Estimates from a network trained on simulations for possibly hypothetical materials (not first-principles results)

At the ML-r2SCAN, quasi-harmonic to first order level, LaAlO3 in P-6m2 shows a mean linear thermal expansion at 300 K by r2SCAN of 9.0 10⁻⁶/K.
At the ML-r2SCAN, quasi-harmonic to first order level, Au2Ag3In16Sc3 in P-42m shows a mean linear thermal expansion at 300 K by r2SCAN of 16.6 10⁻⁶/K.
According to ML-r2SCAN, quasi-harmonic to first order, Zn2Au in Pbca has a mean linear thermal expansion at 300 K by r2SCAN of 18.7 10⁻⁶/K.
At the ML-r2SCAN, quasi-harmonic to first order level, ReB2 in P6_3/mmc shows a mean linear thermal expansion at 300 K by r2SCAN of 3.9 10⁻⁶/K.
According to ML-r2SCAN, SnSr2 in Fm-3m has a mean linear thermal expansion at 300 K of 14.2 ppm/K.
At the ML-r2SCAN, quasi-harmonic to first order level, Sc8FeCoCu2 in P-6m2 shows a mean linear thermal expansion at 300 K by r2SCAN of 11.8 10⁻⁶/K.
At the ML-r2SCAN, quasi-harmonic to first order level, WTi9N6O5 in R32 shows a mean linear thermal expansion at 300 K by r2SCAN of 7.2 10⁻⁶/K.
According to ML-r2SCAN, PdIrCrMg4 in P4/mmm has a mean linear thermal expansion at 300 K of 13.5 ppm/K.
According to ML-r2SCAN, quasi-harmonic to first order, CaHfNb2O8 in C2 has a mean linear thermal expansion at 300 K by r2SCAN of 10.5 10⁻⁶/K.
According to ML-r2SCAN, quasi-harmonic to first order, Na5Nd4Si4O16F in I-4 has a mean linear thermal expansion at 300 K by r2SCAN of 11.8 10⁻⁶/K.
At the ML-r2SCAN, quasi-harmonic to first order level, RuSi in P213 shows a mean linear thermal expansion at 300 K by r2SCAN of 5.6 10⁻⁶/K.
According to ML-r2SCAN+rVV10, quasi-harmonic to first order, InO in Pnnm has a mean linear thermal expansion at 300 K by r2SCAN of 9.1 10⁻⁶/K.